| Compound | Symmetry | Functional | Elastic constant (C12) [GPa] |
|---|---|---|---|
| Ge₂Ru₂Sr | I4/mmm | ML-DFT-r2SCAN | 68 |
| TaTiZr₆ | P4/mmm | ML-DFT-r2SCAN | 81 |
| Ga₈Pd₄Rh₃Si₈Zn₅ | P1 | ML-DFT-r2SCAN | 91 |
| Be₃Cr₂O₁₂Pb₃ | Pc | ML-r2SCAN+U | 73 |